compound	method	barrier height Φ_Bn [eV]
Ta(110) in contact with SnO₂(110) (rutile type)	ML-r²SCAN+rVV10 with HSE06 band edges	-0.5
Rh(001) on Al2O3(100) (β-gallia structure)	ML-r²SCAN+rVV10 with HSE06 band edges	2.9
Al(111) in contact with ZrO₂(100) (polar orthorhombic hafnia structure)	ML-r²SCAN+rVV10 with HSE06 band edges	1.1
Ti(0001) in contact with YAlO₃(001) (orthorhombic perovskite type)	ML-r²SCAN+rVV10 with HSE06 band edges	2.5
Ni(001) in contact with YAlO₃(001) (orthorhombic perovskite type)	ML-r²SCAN+rVV10 with HSE06 band edges	3.5
Co(0001) in contact with ZnF₂(100) (rutile type)	ML-r²SCAN+rVV10 with HSE06 band edges	1.9
In(101) in contact with Li₃PO₄(010) (lithiophosphate type)	ML-r²SCAN+rVV10 with HSE06 band edges	4.1
Ni(001) in contact with ZnO(112̄0) (wurtzite type)	ML-r²SCAN+rVV10 with HSE06 band edges	0.2